compound	space group	system	theory	remark	ionization potential [eV]
SrF2	C2/c	(110) surface, from the bulk band edges	ML-r2SCAN	-	7.63
CaCo2(PO4)2	P-1	(01-1) surface, from the bulk band edges	ML-HSE06	-	7.73
SrMg2TeO6	#7	(100) facet, from the bulk band edges	ML-HSE06	-	7.34
lanthanum erbium sulfide (LaEr3S6)	#11	(100) facet, from the bulk band edges	ML-HSE06	4f levels left out	5.63
lithium protactinium uranium oxide (LiPaUO6)	#151	(11-21) facet, from the bulk band edges	ML-r2SCAN	-	6.98
Tl2F3	C2/m	(100) surface, from the bulk band edges	ML-HSE06	-	6.31
C20H18N4	P-1	(001) surface, from the bulk band edges	ML-HSE06	-	5.51
lithium mercury phosphide (Li4HgP2)	#9	(110) facet, from the bulk band edges	ML-HSE06	-	3.78
CrS2H2	P21/c	(100) surface, from the bulk band edges	ML-HSE06	-	5.63
ilmenite-type MnCoO3	-	(0001) facet, from the bulk band edges	ML-HSE06	-	5.70
yttrium iron chromium oxide (Y2FeCrO6)	#14	(010) facet, from the bulk band edges	ML-HSE06	-	6.36
calcium hafnium nitride (Ca4HfN4)	#14	(10-1) facet, from the bulk band edges	ML-r2SCAN	-	2.99
Ca3O(CO4)	#62	(112) facet, from the bulk band edges	ML-HSE06	-	5.39
AcSbSe3	#14	(011) facet, from the bulk band edges	ML-r2SCAN+rVV10	-	5.19
CaMg15Si8	F-43m	(110) surface, from the bulk band edges	ML-r2SCAN	-	3.85
CaHgZn2Se4	I-42m	(001) surface, from the bulk band edges	ML-r2SCAN+rVV10	-	5.93
barium magnesium arsenide (BaMg2As2)	#164	(10-12) facet, from the bulk band edges	ML-HSE06	-	4.09
C12H19Cl3O2	#4	(40-1) facet, from the bulk band edges	ML-r2SCAN	-	6.02
calcium gallium oxide (Ca5Ga6O14)	#36	(111) facet, from the bulk band edges	ML-r2SCAN	-	6.40
strontium palladium gold oxide (Sr2PdAu3O7)	#13	(010) facet, from the bulk band edges	ML-r2SCAN	-	5.02
SrCuNb2O6F	#119	(118) facet, from the bulk band edges	ML-HSE06	-	5.74
lithium calcium copper sulfide (Li3CaCuS3)	#160	(11-20) facet, from the bulk band edges	ML-r2SCAN+rVV10	-	4.08
cobalt neodymium selenide (CoNd2Se4)	#82	(001) facet, from the bulk band edges	ML-HSE06	4f levels left out	6.03
BaSb2O4	#12	(100) facet, from the bulk band edges	ML-HSE06	-	5.51